These calculated values have been blurred a little, so none is exact

[approximate HSE06] A-La2O3, hafnium at a lanthanum site next to an extra, interstitial hydrogen atom: charge-conserving binding energy for Hf_La(+1) + H_i(-1) → Hf_La–H_i(0) = 0.38 eV